Surrogate-model predictions

Crystal  Theory  Remark  Work per unit area to separate the interface into two free surfaces [J m⁻²]
Fm-3m La (100) on top of F-43m VFeSb (100)  estimated r2SCAN+rVV10  this method failed a lab check: work of separation  2.67
P6/mmm VB2(10-12) on Pm-3m Cu3Au(100)  estimated r2SCAN+rVV10  -  3.85
P63/mmc Be(0001) on Pm-3m PaIr3(111)  estimated r2SCAN+rVV10  -  3.99
Fddd TiSi2(010) on Pnma SrCaSi(001)  estimated r2SCAN+rVV10  this method failed a lab check: work of separation  1.89
P-3m1 Ag2F(10-10) on Pm-3m LaPd3(100)  estimated r2SCAN+rVV10  -  2.67
Fd-3m LuIr₂ (111) on top of P2₁3 CoSi (100)  estimated r2SCAN+rVV10  -  4.06
P6/mmm ScB2(11-20) on P4/mmm FePt(001)  estimated r2SCAN+rVV10  -  4.2
P213 RhSi(110) on P63/mmc Tc(0001)  estimated r2SCAN+rVV10  -  3.95
Fd-3m Ti2C(100) on Fm-3m Al(100)  estimated r2SCAN+rVV10  -  2.85
P4/mmm MnPt(110) on Fm-3m BaO(100)  estimated r2SCAN+rVV10  this method failed a lab check: work of separation  1.2
P6222 NbGe2(0001) on Fm-3m CaO(100)  estimated r2SCAN+rVV10  this method failed a lab check: work of separation  0.97
Pm-3m TiTc(110) on F-43m InAs(110)  estimated r2SCAN+rVV10  this method failed a lab check: work of separation  2.61